Provenance: each value below was estimated by a machine-learned model emulating the named method, and none was calculated or measured. Some random noise has been added.

When the first-neighbour pair formed by the Sn_Ge substitutional defect and the Fe-on-Si substitution in SiGe, ordered as zinc blende (the real alloy is random) is treated with ML-estimated HSE06, the neutral-state binding energy is 0.3 eV.
The ML-estimated HSE06 number for the pair binding energy (neutral charge states, negative if unbound) of the Se_P substitutional defect next to the Au interstitial in InP is 0.8 eV.
Our ML-estimated r2SCAN estimate of the relaxed work of adhesion for bixbyite-type Sc2O3(110) covered first with F at 5.9 atoms per nm² and then with Ag(001) (remark: not checked against measurements) is 1.1 J/m².
ML-estimated HSE06 | a substitutional Y atom in the first coordination shell of a single Hf atom replacing Si in Si | binding energy (energy released when two neutral defects form a neutral pair) | 2.71 eV
With the ML-estimated HSE06 functional, the complex binding energy (sum of the two neutral formation energies minus that of the neutral pair) for the nearest-neighbour pair of one Cl atom in an interstitial position and a single Na interstitial in C works out to about 4.48 eV.
The table lists the ML-estimated r2SCAN+rVV10 relaxed separation work for the interface between Pt(001) and rock salt-type MgO(110) containing C impurities at 1.0e15 cm⁻² (remark: this method failed a lab check: a work of adhesion's change between two substrates) as 1.81 J/m².
With exchange and correlation described by ML-estimated r2SCAN+rVV10, the separation energy per unit area (after relaxation, impurity kept on the side that minimizes the energy) for Mo(110)/W2C(111) (ζ-Fe2N structure) with N impurities at 1.2e15 cm⁻² between film and substrate (remark: this method has passed no lab check, and failed one on pairs that react) is 3.99 J/m2.
For the Hf_Si substitutional defect paired with a vacancy left by a missing Si atom at nearest-neighbour distance in silicon, the pairing energy (isolated neutral defects minus neutral pair, positive if bound) expected from ML-estimated HSE06 is 2.9 eV.
For Sn(100)/B-ended aluminium diboride-type ScB2(0001) with F at 6.3 atoms per nm² between film and substrate (remark: this method has passed no lab check, and failed one on pairs that react), ML-estimated r2SCAN+rVV10 gives the film-substrate work of separation (including relaxation, with the impurity remaining on the surface where it is more stable) as about 1.64 J/m2.
Next is the Os(0001)/W-ended tungsten carbide-type WC(0001) interface with O at 6.8 atoms per nm² (remark: not checked against measurements), where ML-estimated r2SCAN puts the relaxed work of separation at 1.98 J/m2.
Evaluating the neutral complex binding energy for the first-neighbour pair formed by one Be atom in place of a host La atom and a vacant La site in LaAlO3 with ML-estimated HSE06 gives about -0.2 eV.
With ML-estimated r2SCAN+rVV10, the relaxed film-substrate work of separation for a layer of Al3Sc(111) on a substrate of B-ended aluminium diboride-type HfB2(0001) with N at a coverage of 0.44 ML sandwiched between them (remark: this method has passed no lab check, and failed one on pairs that react) is 2.80 J/m2.
The work of separation after relaxation for Co(0001) on Al-ended Ti2AlN(0001) (211 MAX structure) with 4.4e14 atoms/cm² of S between them (remark: this method has passed no lab check, and failed one on pairs that react), according to ML-estimated r2SCAN+rVV10, is 2.4 J/m².
For a substitutional Zn atom sitting between the ScIn3 film and the Si(001) surface (remark: an idealized interface), the bulk-to-interface transfer energy (dopant energy at the best interface site minus that in the semiconductor) at the ML-estimated r2SCAN level of theory is -2.2 eV.
For an interstitial Hf atom immediately neighbouring a substitutional Co atom in Si (Fd-3m), ML-estimated HSE06 gives the binding energy (neutral pair relative to its separate neutral parts, positive if bound) as 2.5 eV.
Note that the ML-estimated r2SCAN relaxed film-substrate work of separation for Sc2O3(110) (bixbyite structure) coated with Au(001), with P at a coverage of 0.56 ML at the boundary (remark: not checked against measurements) is about 0.7 J/m².
ML-estimated HSE06 defect-pair binding energy (all species neutral, positive for attraction) for an adsorbed Hf atom captured by the V_Mo defect in monolayer MoTe2: 4.2 eV.
